ML-r²SCAN+rVV10 predicts that monoclinic Zn16CdHg7Se24 [C2/c] has a directionally averaged lattice thermal conductivity κ_l at 300 K for a monoisotopic composition (Peierls–Boltzmann equation, r2SCAN) of 1.0 W/(m K). ML-r2SCAN predicts that hexagonal Gd3FeAlS7 [P63] (T = 300 K) has a monoisotopic lattice thermal conductivity of 1.0 W/(m K). ML-r²SCAN+rVV10 predicts that tetragonal Ga2SeS2 [I41md] has a directionally averaged lattice thermal conductivity κ_l at 300 K for a monoisotopic composition (Peierls–Boltzmann equation, r2SCAN) of 5 W/(m K). ML-r2SCAN predicts that monoclinic Zn2GaAsO6 [C2/c] (T = 300 K) has a monoisotopic lattice thermal conductivity of 10 W/(m K). ML-r2SCAN predicts that monoclinic Na2LiBiO3 [P21/m] has a directionally averaged lattice thermal conductivity κ_l at 300 K for a monoisotopic composition (Peierls–Boltzmann equation, r2SCAN) of 2.7 W/(m K). ML-r2SCAN predicts that trigonal Li2SrTiO4 [P3121] (temperature: 300) has a directionally averaged lattice thermal conductivity κ_l at 300 K for a monoisotopic composition (Peierls–Boltzmann equation, r2SCAN) of 3.1 W/(m K). ML-r2SCAN gives MgZnSe2 [Pna21] (temperature: 300) a directionally averaged lattice thermal conductivity κ_l at 300 K for a monoisotopic composition (Peierls–Boltzmann equation, r2SCAN) of 11 W/(m K). ML-r2SCAN gives Li2Al2SiO6 [C222] (at 300 K) a monoisotopic lattice thermal conductivity of 10 W/(m K). ML-r²SCAN+rVV10 predicts that orthorhombic MgGeN2 [Pna21] has a directionally averaged lattice thermal conductivity κ_l at 300 K for a monoisotopic composition (Peierls–Boltzmann equation, r2SCAN) of 73 W/(m K). ML-r2SCAN gives triclinic MgZn4Si4Hg2O15 [P-1] (T = 300 K) a monoisotopic lattice thermal conductivity of 2.2 W/(m K). ML-r2SCAN predicts that tetragonal YAgS2 [P4322] (T = 300 K) has a monoisotopic lattice thermal conductivity of 1.1 W/(m K). ML-r²SCAN+rVV10 predicts that tetragonal Mg3Sn3BiSbAs4 [I-4] has a directionally averaged lattice thermal conductivity κ_l at 300 K for a monoisotopic composition (Peierls–Boltzmann equation, r2SCAN) of 5 W/(m K). ML-r²SCAN+rVV10 predicts that monoclinic Rb5NpS6 [C2/m] (temperature: 300) has a directionally averaged lattice thermal conductivity κ_l at 300 K for a monoisotopic composition (Peierls–Boltzmann equation, r2SCAN) of 0.9 W/(m K). ML-r²SCAN+rVV10 predicts that orthorhombic CuCdSi3As5 [C2221] (temperature: 300) has a directionally averaged lattice thermal conductivity κ_l at 300 K for a monoisotopic composition (Peierls–Boltzmann equation, r2SCAN) of 7 W/(m K). ML-r2SCAN gives trigonal ordered Mg0.5Zn0.5S [P3m1] (T = 300 K) a monoisotopic lattice thermal conductivity of 19 W/(m K). ML-r2SCAN gives rhombohedral LaGd3(BO3)4 [R-3m] a directionally averaged lattice thermal conductivity κ_l at 300 K for a monoisotopic composition (Peierls–Boltzmann equation, r2SCAN) of 1.8 W/(m K). ML-r²SCAN+rVV10 predicts that stannite Cu2CdSnTe4 has a directionally averaged lattice thermal conductivity κ_l at 300 K for a monoisotopic composition (Peierls–Boltzmann equation, r2SCAN) of 5 W/(m K). ML-r2SCAN predicts that cubic Cu2SnOS2 [P213] (T = 300 K) has a monoisotopic lattice thermal conductivity of 1.3 W/(m K). ML-r2SCAN predicts that tetragonal In2K2PdPtC4 [P41212] (temperature: 300) has a directionally averaged lattice thermal conductivity κ_l at 300 K for a monoisotopic composition (Peierls–Boltzmann equation, r2SCAN) of 2.9 W/(m K). ML-r2SCAN predicts that trigonal SrCa3Lu8O16 [P-3] (T = 300 K) has a monoisotopic lattice thermal conductivity of 5 W/(m K). ML-r2SCAN predicts that monoclinic Cd8Be3O11 [Cc] (T = 300 K) has a monoisotopic lattice thermal conductivity of 2.6 W/(m K). ML-r²SCAN+rVV10 predicts that BaMg2CdPo2Te2 [P63/mmc] (temperature: 300) has a directionally averaged lattice thermal conductivity κ_l at 300 K for a monoisotopic composition (Peierls–Boltzmann equation, r2SCAN) of 1.5 W/(m K). ML-r2SCAN predicts that hexagonal Bi3CuSiSe7 [P63/mmc] (T = 300 K) has a monoisotopic lattice thermal conductivity of 0.8 W/(m K). ML-r²SCAN+rVV10 predicts that tetragonal CdBe2Te3 [I-4m2] (temperature: 300) has a directionally averaged lattice thermal conductivity κ_l at 300 K for a monoisotopic composition (Peierls–Boltzmann equation, r2SCAN) of 9 W/(m K). ML-r2SCAN predicts that triclinic AuRu(SO4)2 [P-1] has a directionally averaged lattice thermal conductivity κ_l at 300 K for a monoisotopic composition (Peierls–Boltzmann equation, r2SCAN) of 2.5 W/(m K). ML-r2SCAN gives monoclinic Ac2Ge2O7 [C2/m] (temperature: 300) a directionally averaged lattice thermal conductivity κ_l at 300 K for a monoisotopic composition (Peierls–Boltzmann equation, r2SCAN) of 3.1 W/(m K). ML-r²SCAN+U predicts that triclinic Cr(SbO4)Cl [P-1] (T = 300 K) has a monoisotopic lattice thermal conductivity of 8 W/(m K). ML-r2SCAN predicts that trigonal CaSiGeOsO8 [P3] has a directionally averaged lattice thermal conductivity κ_l at 300 K for a monoisotopic composition (Peierls–Boltzmann equation, r2SCAN) of 6 W/(m K). ML-r2SCAN gives orthorhombic HoAl5In2O12 [Imma] (T = 300 K) a monoisotopic lattice thermal conductivity of 5 W/(m K). ML-r²SCAN+rVV10 predicts that LiAlSiS4 [Cmcm] has a directionally averaged lattice thermal conductivity κ_l at 300 K for a monoisotopic composition (Peierls–Boltzmann equation, r2SCAN) of 8 W/(m K). ML-r²SCAN+rVV10 gives orthorhombic AgCuGaBS4 [P2221] (temperature: 300) a directionally averaged lattice thermal conductivity κ_l at 300 K for a monoisotopic composition (Peierls–Boltzmann equation, r2SCAN) of 1.8 W/(m K). ML-r2SCAN predicts that Y6Tm2Ta3P13O52 [P21] has a directionally averaged lattice thermal conductivity κ_l at 300 K for a monoisotopic composition (Peierls–Boltzmann equation, r2SCAN) of 1.1 W/(m K).